Learned estimates of DFT results for known or invented materials:

When a neutral C vacancy defect in tetragonal NbTaC2 (P4/nmm) (C-rich) is calculated with ML-r2SCAN meta-GGA, the defect formation energy is 0.09 eV.
We ran ML-r2SCAN+rVV10 on a LaPd3(100)/Ni3S2(10-11) stack (remark: this method failed a lab check) and found that its work of interfacial separation is 2.34 J/m².
When As on the Al site in tetragonal AlLaAs2 (I-42d) (in the growth that favours it most) is calculated with ML-r2SCAN with HSE06 band edges (remark: further charges may be stable), the formation energy with the Fermi level at midgap is 1.06 eV.
When a TiAl3(001)/GaSb(110) stack is calculated with ML-r2SCAN+rVV10 (remark: this method failed a lab check), the work of interfacial separation is 1.86 J/m².
We ran ML-r2SCAN meta-GGA on PdP2O6 (Pmna) and found that its total (electronic + ionic) dielectric constant is 4.69.
We ran an ML model of the study of a defect (r2SCAN+rVV10, against HSE06's band edges, with one trapped carrier's self-interaction removed) on F on Te's site in Mg3HgTe4 (P-43m) (remark: further charges may be stable) and found that its defect formation energy for a midgap Fermi level, minimized over the allowed atomic chemical potentials is 1.68 eV.
We ran ML-r2SCAN+rVV10 on the (0001) surface of SrAl2S4 (R-3m) and found that its ionization potential (IP) is 5.58 eV.
When InGaP2(001) contacted by AuCu is calculated with ML-r2SCAN meta-GGA, the specific interfacial energy is 0.65 J/m².
We ran ML-r2SCAN meta-GGA on a neutral O vacancy defect in orthorhombic TaPd23Sr8O32 (Imm2) (O-rich) and found that its defect formation energy is 2.64 eV.
We ran ML-r2SCAN with HSE06 band edges on a native Tl interstitial in orthorhombic Ti2GdTlO6 (Pmc21) (in the growth that favours it most) (remark: further charges may be stable) and found that its formation energy with the Fermi level at midgap is 3.68 eV.
We ran ML-HSE06+D3 on monoclinic HfScLi2N3 (P21/c) and found that its estimated band gap is 2.26 eV.
When crystalline Pd3Ir on amorphous HfSiO4 with 7 O/nm² between them is calculated with ML-r2SCAN meta-GGA (remark: a learned potential made the glass), the unrelaxed W_ad is 1.05 J/m².
We ran ML-r2SCAN+rVV10 with HSE06 band edges on P-3m1 CaZn2P2(0001) on P21/m TiS3(001) and found that its E_v(film) - E_v(substrate) is 0.77 eV.
We ran ML-r2SCAN meta-GGA on SrAuGa2B (I4mm) and found that its modulus of rigidity is 43.7 GPa.
We ran ML-r2SCAN+rVV10 on melt-quenched amorphous 69HfO2–31TiO2 (mol%) (remark: a learned potential made the glass) and found that its ΔE_f is -3.61 eV/atom.
When an Ir3Ni electrode on a-HfO2, with 4.5 interfacial O atoms per nm² is calculated with ML-r2SCAN meta-GGA (remark: a learned potential made the glass), the unrelaxed W_ad is 2.09 J/m².